{"formula": "SnYO2As", "sg": "P63cm", "xc": "ML-r2SCAN meta-GGA", "r²SCAN bandgap excluding SOC [eV]": 0.57}
{"formula": "VRb2I", "sg": "R-3m", "xc": "ML-r2SCAN meta-GGA", "r²SCAN bandgap excluding SOC [eV]": 0.66}
{"formula": "FrNbV2O8", "sg": "C2/m", "xc": "ML-r2SCAN meta-GGA", "r²SCAN bandgap excluding SOC [eV]": 2.91}
{"formula": "Mg2Tl14Zn7GePb7Br48", "sg": "P1", "xc": "ML-r2SCAN meta-GGA", "r²SCAN bandgap excluding SOC [eV]": 2.82}
{"formula": "B7O3N5", "sg": "R3m", "xc": "ML-r2SCAN meta-GGA", "r²SCAN bandgap excluding SOC [eV]": 4.84}
{"formula": "SbSI", "sg": "Pnma", "xc": "ML-r2SCAN meta-GGA", "r²SCAN bandgap excluding SOC [eV]": 1.74}
{"formula": "B14H16Ta4O3", "sg": "P-1", "xc": "ML-r2SCAN meta-GGA", "r²SCAN bandgap excluding SOC [eV]": 1.04}
{"formula": "ThPbSr2S6", "sg": "R3", "xc": "ML-r2SCAN meta-GGA", "r²SCAN bandgap excluding SOC [eV]": 1.18}